crystal & space group & case & theory & lattice thermal diffusivity (D$_{lat}$) [mm²/s] \\
\hline
strontium radium titanium oxide (SrRa$_{3}$Ti$_{4}$O$_{12}$) & Pm, no. 6 & absolute temperature 300 K & ML-DFT (r2SCAN) & 1.18 \\
Br2 N2 Sr2 Zr1 & C2/m, no. 12 & absolute temperature 300 K & ML-DFT (r2SCAN) & 2.07 \\